Calculated results with some random noise added

- monoclinic HfO2, Ca_Hf-Ti_Hf associate: approximate HSE (remark: the host may rearrange around Ca_Hf–Ti_Hf(+1); the host may rearrange around Ca_Hf–Ti_Hf(0)) trap level E_t − E_v (1+/0) 0.34 eV
- ZnSe (F-43m), diffusion of the N_Se-V_Se complex, zinc-blende, 1+ charge state: approximate r²SCAN 3D migration energy barrier E_m 3.02 eV